Estimates, from a fitted model

Columns: ML-estimated fundamental band gap [electron volts]; ML-estimated electronic dielectric constant
Cu2SiO4 is 2.60 3.9
Ag$_2$PdN$_4$O$_{12}$ is 2.73 3.2
Sb(AsSe)3 is 1.02 23
Pb$_{0.74}$Mn$_{0.26}$S (lead manganese sulfide) is 1.27 10
Ag$_2$ZrF$_2$(SO$_3$)$_2$ is 3.53 3.3
Sr2GeSe2S2 is 2.65 5.1
In4Li4S6Se4Sn is 2.38 5.4
Cs$_2$PdBr$_4$ (cesium palladium bromide) is 1.95 2.8
SmH3 is 2.48 7.5
Sr$_{0.04}$Zn$_{0.96}$Se (strontium zinc selenide) is 2.69 5.9
In$_2$NiSe$_4$ (indium nickel selenide) is 0.97 8
Mn$_{0.3}$Zn$_{0.7}$CN$_2$ is 3.85 3.7
Cs2Rb7La2GdBr18 is 4.88 2.7
Na$_2$P$_2$MoO$_9$ is 2.87 2.9
BaSi$_2$Fe$_2$O$_8$ is 2.73 3.3
In$_{0.84}$Ga$_{0.16}$CuTe$_2$ (indium gallium copper telluride) is 1.04 10
EuCu$_2$Si$_{0.1}$Ge$_{0.9}$S$_4$ is 2.26 6.6
CuF2(H2O)2(C4H4Sb2) (P21/c) is 2.62 3.1
Tl2SnBr6 is 2.80 4.4
Ga$_{0.92}$Ge$_{0.08}$CuS$_2$ is 2.37 6.5
Nd$_4$ScO$_3$F$_9$ is 6.56 2.9
Al$_{0.33}$Ga$_{0.67}$CuTe$_2$ (aluminum gallium copper telluride) is 1.47 9
CaIr$_{0.12}$Pt$_{0.88}$O$_3$ (calcium iridium platinum oxide) is 1.19 6.4
Si0.41Sn0.59O2 is 4.73 3.5
Zn$_{0.97}$Be$_{0.03}$SiP$_2$ is 2.16 9
K1.25As0.75Bi6.5Pb3.5Se15 is 0.54 17
Sr4Se6Br2O21 is 4.63 3.0
YbH3PN2.5F0.5 is 2.82 3.8
Y1.99Pr0.01O2S is 4.72 4.6
K$_4$MnSe$_3$ (potassium manganese selenide) is 2.52 3.5
Ba$_2$Cr$_2$Se$_3$O$_2$ is 1.27 6.8
CrAsSe$_3$ is 0.78 12